# Estimates from a network trained on simulations for materials that may not exist (not calculations)

compound & space group & case & functional & remark & result \\
\hline
CaSi2O5 & Pnma & - & ML-r2SCAN meta-GGA & - & effective hole mass 5.6 m0 \\
AgAuBaS2 & Cm & - & ML-HSE06 with spin-orbit coupling where it matters, averaged at 300 K, over all directions & - & ⟨m_h*⟩ (HSE06) 0.58 m0 \\
La3Ge2 & P4/mbm & (310) surface & ML-r2SCAN meta-GGA & - & surface energy per unit area 0.93 J m-2 \\
In2O5Sr2 & Ima2 & Br_i, growth conditions giving the lowest defect formation energy & ML-r2SCAN with HSE06 band edges & further charges may be stable & formation energy for E_F in the middle of the band gap 2.75 eV \\
BNi3Zn & Pm-3m & (221) facet & ML-r2SCAN meta-GGA & - & vacuum work function 4.83 eV \\
melt-quenched amorphous 42.1Sc2O3·41.3BaO·16.7Lu2O3 & - & - & ML-r2SCAN with HSE06's shift & a learned potential made the glass; this method failed a lab check & estimated optical band gap E_g from the Tauc plot 5.01 eV \\
CSb2Ti6 & I4/mmm & (116) facet & ML-BEEF-vdW, on RPBE's structures & - & E_ads of CO (BEEF-vdW) -2.91 eV \\
bilayer TaMnTe3 & - & - & ML-r2SCAN+rVV10 & this method failed a lab check & separation work 0.327 J m-2 \\
NaPtPS4 & I4/mcm & S vacancy & ML-HSE06 hybrid DFT & further charges may be stable & trap level E_t − E_v (+/0) 0.23 eV \\
Hf(10-11)/Ta3B2(111) stack & - & - & ML-r2SCAN+rVV10 & this method failed a lab check & interface separation energy 4.92 J m-2 \\
Ca5CrH17Mg2 & Pnma & - & ML-r2SCAN meta-GGA & - & electron effective mass m* 1.92 m0 \\
NdS(100) deposited on GaP(111)B & - & - & ML-r2SCAN+rVV10 with HSE06 band edges & this method failed a lab check; 4f levels left out & electron injection barrier 1.14 eV \\
melt-quenched amorphous Si65N29O6 (ρ = 2.374 g/cm³) & - & - & ML-r2SCAN meta-GGA & a learned potential made the glass & zero-frequency dielectric constant 12.3 \\
Cr2N3Y2 & C2/m & neutral V_Y, under yttrium-rich conditions & ML-r2SCAN meta-GGA & - & defect formation energy 4.52 eV \\
Ac2O3 & Ia-3 & O_i & ML-HSE06 hybrid DFT & further charges may be stable & trap level E_t − E_v (+/0) 0.32 eV \\
Au2S3Si & Cmc2_1 & single Au ↔ Si site swap, charge: 0 & ML-r2SCAN meta-GGA & - & energy required to interchange two atoms on nearby lattice sites 3.08 eV \\
AsBi2S2 & C2/m & H_i & ML-r2SCAN+rVV10 with HSE06 band edges & further charges may be stable & trap level E_t − E_v (+/0) 0.62 eV \\
SeY3Zn & Pnma & - & ML-r2SCAN meta-GGA & - & bulk resistivity at room temperature 128 μΩ·cm \\
ZrGa on diamond(110) & - & - & ML-r2SCAN meta-GGA & - & specific interface energy γ_i 3.57 J m-2 \\
Ac2La4O9 & I4_1/a & diffusion of interstitial Ac, ion charge: 3, path: the easiest & ML-r2SCAN on a learned potential's paths & - & activation energy for migration 1.35 eV \\
Ni8Ga2Al & Immm & (012) surface & ML-r2SCAN meta-GGA & - & surface energy per unit area 2.08 J m-2 \\
B9Ca3Ir2 & Immm & - & ML-r2SCAN meta-GGA & - & bare plasma frequency ω_pl 2.80 eV \\
BaSe & Fm-3m & As_Se & ML-DD-RSH-CAM & further charges may be stable & trap level E_t − E_v (0/-) 1.91 eV \\
Bi2Cs2In2O & C2/m & - & ML-r2SCAN+rVV10 & - & formation energy from the elements -0.80 eV per atom \\
AsCaCdFO4 & C2/c & Cl_O, growth conditions giving the lowest defect formation energy & ML-r2SCAN with HSE06 band edges & further charges may be stable & formation energy for E_F in the middle of the band gap 1.02 eV \\
ThOS(001) on a hexagonal BN(0001) substrate & - & - & ML-r2SCAN+rVV10 with HSE06 band edges & - & VBO (ThOS relative to BN) -0.14 eV \\
C16H20NiN14Zn2 & Cmm2 & - & ML-r2SCAN+rVV10 & - & G 6.3 GPa \\
melt-quenched amorphous 65SiO2·26ZrO2·9BaO & - & - & ML-r2SCAN+rVV10 & a learned potential made the glass & Young modulus 69 GPa \\
amorphous N83Y11Zr6 oxide & - & - & ML-r2SCAN+rVV10 & a learned potential made the glass & per-atom formation energy -1.52 eV per atom \\
Cu4Ga15Y & P4/mmm & - & ML-r2SCAN meta-GGA & - & estimated E_gap 0.00 eV \\
In3O6Rh & Ia-3 & (111) facet & ML-r2SCAN+rVV10 & - & IP 5.24 eV \\
GaAs/In0.25Al0.75As0.6875Sb0.3125 interface grown on In0.625Al0.375As(001) & - & - & ML-HSE06 + SOC & this method failed a lab check & CBO (In0.25Al0.75As0.6875Sb0.3125 relative to GaAs) 0.75 eV \\